Machine-learning estimates, not calculations

With ML-estimated r²SCAN+rVV10, we obtain for Fm-3m Pd(100) on Pm-3m MgAu(100) a work of separation (WoS) of 3.6 J m-2. With ML-estimated r²SCAN+rVV10, we obtain for the LaCd(100)/K(100) interface a work of separation (WoS) of 0.7 J m-2. Calculations on the VFeSb(110)/LaGaO3(100) interface with ML-estimated r²SCAN+rVV10 yield a work of separation (WoS) of 2.2 J m-2. Calculations on the Sr2B2O5(001)/ScNiBi(110) interface with ML-estimated r²SCAN+rVV10 yield a work of separation (WoS) of 1 J m-2. Calculations on the LiPb(01-12)/TbZn(110) interface with ML-estimated r²SCAN+rVV10 yield a work of separation (WoS) of 1.8 J m-2. Calculations on Pnma NiSi(001) on P63mc CdBr2(0001) with ML-estimated r²SCAN+rVV10 (remark: this method failed a lab check: work of separation) yield a work of separation (WoS) of 0.3 J m-2. Calculations on the V3Sb(110)/Mo3Ga(110) interface with ML-estimated r²SCAN+rVV10 yield a work of separation (WoS) of 6.8 J m-2. With ML-estimated r²SCAN+rVV10, we obtain for the scheelite-structured LiYF4(112)/Zr(0001) interface (remark: this method failed a lab check: a work of adhesion's change between two substrates) an interfacial cleavage energy of 0.9 J m-2. Calculations on the Ir2Si(010)/Nb3Te4(10-10) interface with ML-estimated r²SCAN+rVV10 yield a work of separation (WoS) of 2 J m-2. Calculations on P4/mmm K2PdCl4(001) on Fm-3m PbS(110) with ML-estimated r²SCAN+rVV10 yield a work of separation (WoS) of 0.4 J m-2. With ML-estimated r²SCAN+rVV10, we obtain for the Ta-terminated aluminium diboride-structured TaB2(0001)/Nb(110) interface (remark: this method has passed no lab check, and failed one on pairs that react) an interfacial cleavage energy of 5.4 J m-2. With ML-estimated r²SCAN+rVV10, we obtain for Pm-3m ErMg(111) on P63/mmc BN(0001) (remark: this method failed a lab check: work of separation) a work of separation (WoS) of 0.7 J m-2. With ML-estimated r²SCAN+rVV10, we obtain for the RbNdS2(0001)/SnSb2Te4(0001) interface a work of separation (WoS) of 0.3 J m-2. With ML-estimated r²SCAN+rVV10, we obtain for the Al2O3(100) (β-gallia type)/Y(0001) interface (remark: this method failed a lab check: a work of adhesion's change between two substrates) an interfacial cleavage energy of 0.9 J m-2. With ML-estimated r²SCAN+rVV10, we obtain for the PrHg(110)/Nb5B6(010) interface a work of separation (WoS) of 2.9 J m-2. Calculations on the CaMoO4(112)/RbLuO2(10-14) interface with ML-estimated r²SCAN+rVV10 yield a work of separation (WoS) of 0.9 J m-2. Calculations on the matlockite-structured BiOCl(001)/Ir(111) interface with ML-estimated r²SCAN+rVV10 (remark: this method failed a lab check: a work of adhesion's change between two substrates) yield an interfacial cleavage energy of 0.4 J m-2. With ML-estimated r²SCAN+rVV10, we obtain for the CaF2(111)/Gd3BiO3(001) interface a work of separation (WoS) of 0.8 J m-2. Calculations on the Pd4S(001)/CdO(100) interface with ML-estimated r²SCAN+rVV10 (remark: this method failed a lab check: work of separation) yield a work of separation (WoS) of 1.6 J m-2. With ML-estimated r²SCAN+rVV10, we obtain for Pm-3m ErMg(111) on Fm-3m Ca(111) a work of separation (WoS) of 1.5 J m-2. Calculations on the V6C5(0001)/TiW(111) [bcc (111)] interface with ML-estimated r²SCAN+rVV10 yield a work of separation (WoS) of 5.1 J m-2. Calculations on the YZn(110)/YVO4(110) interface with ML-estimated r²SCAN+rVV10 (remark: this method failed a lab check: work of separation) yield a work of separation (WoS) of 1.5 J m-2. With ML-estimated r²SCAN+rVV10, we obtain for the CoSi(111)/AgScO2(0001) interface (remark: this method failed a lab check: work of separation) a work of separation (WoS) of 2.6 J m-2. Calculations on the fluorite-structured PbF2(111)/Co(0001) interface with ML-estimated r²SCAN+rVV10 (remark: this method failed a lab check: a work of adhesion's change between two substrates) yield an interfacial cleavage energy of 0.8 J m-2.